Crystal, Space group, Theory, λ × ρ0 [×10⁻¹⁶ Ω m²]
Cr1 Rh1 Zr2, P4/mmm, ML-r²SCAN, 15
B1 Mo1 Os1 W1, Cmc2₁, ML-r²SCAN, 13